Machine-learning estimates, not calculations

Be on Si's site next to Sn on Si's site in α-quartz SiO2 was studied in surrogate HSE06, where its binding energy evaluated at the valence band's top equals 0.65 eV.
Within ML-estimated HSE06, substitutional Si on the B site immediately neighbouring the Nb_B substitutional defect in cubic BN is found to have an energy lowering upon pairing, Nb_B(0) + Si_B(+1) → Nb_B–Si_B(+1) of 0.42 eV.
Li at an interstitial site as a nearest neighbour of the N_O substitutional defect in monoclinic ZrO2 was studied in estimated HSE06, where its complex binding energy, N_O(+4) + Li_i(+1) → N_O–Li_i(+5) equals -0.31 eV.
One O atom in an interstitial position as a nearest neighbour of substitutional Zr on the Si site in β-Si3N4 was studied in estimated HSE06, where its stabilization energy of the pair in Zr_Si(0) + O_i(0) → Zr_Si–O_i(0) equals 0.95 eV.
Within estimated HSE06, a vanadium substitutional on Ge adjacent to the Ge vacancy in zinc-blende Si0.5Ge0.5 (ordered mixed crystal) is found to have a binding energy (positive if they attract) (between neutral defects) of 1.25 eV.
Within ML-estimated HSE06, B on Al's site next to Ba on Al's site in alpha-Al2O3 [R-3c] is found to have a binding energy of the complex formed via B_Al(0) + Ba_Al(0) → B_Al–Ba_Al(0) of 1.38 eV.
Within estimated HSE06, a single B atom replacing Ga with substitutional La on the Ga site as its nearest neighbour in β-Ga2O3 is found to have a binding energy (positive if they attract) (B_Ga(0) + La_Ga(0) → B_Ga–La_Ga(0)) of 0.55 eV.
Within ML-predicted HSE06, a complex of a copper atom occupying a gallium site and an iron atom occupying a gallium site in zinc-blende GaAs [F-43m] is found to have a binding energy (positive if they attract) (Cu_Ga(-2) + Fe_Ga(0) → Cu_Ga–Fe_Ga(-2)) of 0 eV.
Within estimated HSE06, Al occupying one C site with one Sb atom in place of a host Si atom as its nearest neighbour in 4H-SiC is found to have an association energy for Al_C(-1) + Sb_Si(+1) → Al_C–Sb_Si(0) of 0.73 eV.
Within surrogate HSE06, Ga on Zn's site next to interstitial Zn in wurtzite ZnO [P63mc] is found to have a defect-pair binding energy for Ga_Zn(+1) + Zn_i(+2) + 2 e⁻ → Ga_Zn–Zn_i(+1) of -0.55 eV.
One Be atom in an interstitial position adjacent to a single Si atom replacing Ga in wurtzite GaN [P63mc] was studied in ML-HSE06, where its binding energy (positive if they attract) (Fermi level at the valence band's top) equals -0.97 eV.
Within ML-HSE06, a complex of an extra, interstitial Cl atom and a Na atom at an interstitial site in Ge-I is found to have a binding energy (positive if they attract) (Fermi level at mid-gap) of 0.05 eV.
The nearest-neighbour configuration of the O_i defect and Ag substituting for Si in diamond cubic Si [Fd-3m] was studied in estimated HSE06, where its complex binding energy, Ag_Si(-1) + O_i(0) → Ag_Si–O_i(-1) equals 0.5 eV.
Within estimated HSE06, an Y atom occupying a Sn site beside P on the O site in litharge-type SnO is found to have a complex binding energy, P_O(-1) + Y_Sn(+1) → P_O–Y_Sn(0) of 0.3 eV.
Within ML-predicted HSE06, substitutional hafnium on the lanthanum sublattice paired with sodium on the lanthanum site in hexagonal La2O3 is found to have a binding energy (positive if they attract) (Hf_La(+1) + Na_La(-2) → Hf_La–Na_La(-1)) of 0.48 eV.
Within ML-predicted HSE06, the nearest-neighbour pair of an interstitial H atom and a single Li atom replacing W in bulk 2H-WS2 is found to have a binding energy of the -1 complex of 2.01 eV.